Compound & Symmetry & Method & Spin splitting Δ_CB [meV] \\
\hline
As2TePtI2 & No. 6 & ML-r2SCAN + spin-orbit coupling & 23.5 \\
Cs2Sm2Mo3WO16 & P1 & ML-r2SCAN + spin-orbit coupling & 6.0 \\
NaSb3O8 & No. 14 & ML-r2SCAN + spin-orbit coupling & 0.0 \\
C2H8B6CoS2 & No. 14 & ML-r2SCAN + spin-orbit coupling & 0.0 \\
Rb3MnZr7Cl20 & No. 167 & ML-r2SCAN + spin-orbit coupling & 0.0 \\
Ba2Al2O5 & No. 46 & ML-r2SCAN + spin-orbit coupling & 0.0 \\
ordered CsUI0.5Cl0.5O3 & No. 60 & ML-r2SCAN + spin-orbit coupling & 0.0 \\
Tl2PdF5 & No. 31 & ML-r2SCAN + spin-orbit coupling & 0.8 \\
Sc2HgSe4 & No. 21 & ML-r2SCAN + spin-orbit coupling & 0.0 \\
Sr2CeZnO5 & No. 36 & ML-r2SCAN + spin-orbit coupling & 2.7 \\
Ba8P3NCl4 & No. 166 & ML-r2SCAN + spin-orbit coupling & 0.0 \\
Ag4PbCl6 & No. 167 & ML-r2SCAN + spin-orbit coupling & 0.0 \\